Machine-learning estimates, not calculations

According to ML-estimated r2SCAN+rVV10, orthorhombic YGe(111)/tetragonal Pt3Ge(101) has a work of separation of 2.95 J/m^2. At the ML-estimated r2SCAN+rVV10 level, cubic ScPtSb(110)/α-Cr2O3(01-12) shows a work of separation of 1.62 J/m^2. According to ML-estimated r2SCAN+rVV10, cubic TiRu(100)/SiO2(100) (I-42d) (remark: this method failed a lab check: work of separation) has a work of separation of 3.03 J/m^2. According to ML-estimated r2SCAN+rVV10, cubic PtSn2(110)/orthorhombic Ag2GeS3(100) (remark: this method failed a lab check: work of separation) has a work of separation of 0.59 J/m^2.